Estimates, from a fitted model

For each compound: ML-estimated high-frequency dielectric constant; ML-estimated enthalpy of formation from the elements [eV/atom]; ML-estimated Debye temperature [K]; ML-estimated static dielectric constant; ML-estimated thermal conductivity [W/(m K)]
rhombohedral AlH₁₂B₃N (R3m): 2.39 -0.17 318 4.22 2.53
Tb0.96Y0.04ScO3 (Pnma): 4.24 -3.92 527 24.2 2.41
ScVO₃: 4.90 -3.24 584 16.4 7.0
LiGaSn₃Se₅: 10.1 -0.63 196 30.4 0.76
orthorhombic OsCl₂S (Immm): 9.7 -0.53 184 8.4 5.5
Ba₂Zn₂Fe₁₂O₂₂: 4.93 -1.91 466 15.6 4.27
SiV4O8 (F-43m): 5.4 -2.70 612 12.8 4.57
Ba₃Nb₂CuO₉: 4.84 -2.93 398 35.0 2.17
cubic Ag₀.₄Cu₀.₆Cl (F4̄3m): 3.59 -0.69 154 6.9 0.351
Al₀.₆₈In₀.₃₂N: 4.72 -1.11 649 10.0 19.9
LiSbGeO₅: 3.21 -1.95 481 10.0 4.99
tetragonal Tm₀.₉₂Tb₀.₀₈VO₄ (I4₁/amd): 3.98 -3.20 422 10.9 6.9
Sr₂Ni(SeO₃)₃: 3.30 -1.77 323 8.8 1.63
BaNa₂HfS₄: 4.36 -1.84 227 11.3 1.39
Bi0.73Y0.27NbO4: 5.8 -2.51 368 59 1.12
Hf₀.₃₈Y₀.₆₂O₁.₉: 3.99 -3.87 488 16.9 3.45
N₀.₄P₁.₆: 8.6 -0.02 366 11.0 16.2
Cs₅TiBr₉: 2.96 -1.89 112 7.2 0.364
Zn₀.₈Fe₀.₂S: 5.5 -0.93 327 9.3 4.49
Er₂FeS₄: 6.1 -1.80 278 12.4 1.94